ML-r²SCAN+rVV10 predicts that tetragonal PrAgSb2 (space group P4/nmm) has a second-order elastic constant C33 of 94 GPa.

ML-r²SCAN gives Sr4PdIn3 (space group P4/mmm) a second-order elastic constant C33 of 44 GPa.

ML-r²SCAN gives KIn3Cr2O8(OH)6 (space group R-3m) a second-order elastic constant C33 of 64 GPa.

ML-r²SCAN predicts that orthorhombic La2Mg4CoRh (space group Amm2) has a second-order elastic constant C33 of 83 GPa.

ML-r²SCAN predicts that Ti2Pd9Sb (space group P4/mmm) has a second-order elastic constant C33 of 251 GPa.

ML-r²SCAN predicts that tetragonal CuAu12Zn3 (space group P4/mmm) has a second-order elastic constant C33 of 162 GPa.

ML-r²SCAN predicts that trigonal Pd3RhIrIn3 (space group P3m1) has a second-order elastic constant C33 of 245 GPa.

ML-r²SCAN gives tetragonal CaSr2Zn3 (space group P4/mmm) a second-order elastic constant C33 of 53 GPa.

ML-r²SCAN predicts that double perovskite Gd2ZnTiO6 has a second-order elastic constant C33 of 275 GPa.

ML-r²SCAN predicts that DyMgIr (space group Pnma) has a second-order elastic constant C33 of 145 GPa.

ML-r²SCAN+rVV10 predicts that orthorhombic Sr2BiGaSe5 (space group Cmc21) has a second-order elastic constant C33 of 66 GPa.

ML-r²SCAN+rVV10 predicts that KBa4Sn2GeS10 (space group Cmc21) has a second-order elastic constant C33 of 60 GPa.

ML-r²SCAN predicts that orthorhombic ReCoSi3 (space group Pbcn) has a second-order elastic constant C33 of 432 GPa.

ML-r²SCAN gives orthorhombic AgCuVO4 (space group Imma) a second-order elastic constant C33 of 139 GPa.

ML-r²SCAN+U predicts that triclinic Hf3Cr3V2O16 (space group P1) has a second-order elastic constant C33 of 225 GPa.

ML-r²SCAN gives NiSn8 (space group I4/mmm) a second-order elastic constant C33 of 84 GPa.